Estimates, from a fitted model

For each compound: ML-estimated highest zone-center phonon frequency [cm⁻¹]; ML-estimated bulk modulus B [GPa]; ML-estimated formation enthalpy [eV/atom]
Na₂Cu(WO₄)₂ 953 71 -2.06
Sb₂B₃P 747 133 -0.06
VFe₀.₉Sb₀.₂P₀.₈ 434 166 -0.63
Rb₂SiAs₂ 482 19.9 -0.54
NdCuI₃ 168 22.1 -1.24
CsTiC₂ 1316 40.4 -0.20
AlAgSn2S6 455 38.3 -0.67
Y₅Ni₂Mg₄ 251 52 -0.26